Neural-network predictions for known or invented materials (not first-principles results)

Calculations on an O-site vacancy in TaCuSrOSe2 (P21/m) (in the growth that favours it most) with ML-r2SCAN with HSE06 band edges (remark: further charges may be stable) yield an E_form (EF at midgap) of 2.18 eV. Calculations on GaRh2LaAs (P4/nmm) with ML-HSE06 yield a predicted E_gap of 0.00 eV. Calculations on the NbAs(101) [I41md]/CaCO3(0001) [R-3c] contact with ML-r2SCAN+rVV10 with HSE06 band edges (remark: this method failed a lab check) yield a ΦBn of 3.11 eV. Calculations on Zr3BN5 (P3) with ML-r²SCAN yield a valence-band hole effective mass of 1.12 m₀. With ML-HSE06, we obtain for glassy Al0.6Si0.4O1.457N0.162 (remark: a learned potential made the glass) a predicted bandgap energy with band tails included of 4.75 eV. With ML-r2SCAN+rVV10, we obtain for the Pt2Si(101) (ThH2 structure)–Pt(001) interface (remark: this method failed a lab check) a separation work of 3.31 J/m². With ML-HSE06, we obtain for a Cr substitutional on Mg in WMg3N4 (Pmn21) (remark: further charges may be stable) a (0/1−) CTL above the VBM of 4.11 eV. With ML-r2SCAN+rVV10, we obtain for BaZrO3(100) [Pm-3m] on LaCu2(0001) [P6/mmm] (remark: this method failed a lab check) an ideal work of separation (W_sep) of 1.79 J/m². With ML-r²SCAN, we obtain for the NbPt2/InAlP2(110) contact a γ_int of 0.75 J/m². With ML-r2SCAN+rVV10, we obtain for CdMgBaSe3 (Cmcm) a modulus of elasticity in shear of 20.7 GPa. With ML-r2SCAN+rVV10, we obtain for 1L-PdS2 contacted by NiAl(110) a Wad (unrelaxed) of 1.73 J/m². Calculations on amorphous Ta49Hf33Zr18 oxide with ML-r2SCAN+rVV10 (remark: a learned potential made the glass) yield a material density of 7.92 g/cc. With an ML model of the study of adsorption in HSE06 (starting from r2SCAN's structures), we obtain for the (011) face of ZrGe7 (Pmma) a ΔE_H* (HSE06) of -0.26 eV. With ML-r²SCAN, we obtain for Al6Sc3Y2Ca (P21/c) a bulk modulus of 67 GPa. Calculations on the OsO2/β-Ga2O3(001) contact with ML-r2SCAN with HSE06 band edges (remark: this method failed a lab check) yield a ΦBn of 1.49 eV. With ML-r²SCAN, we obtain for Mn4Ir3Ga (I-4m2) a bulk modulus of 177 GPa.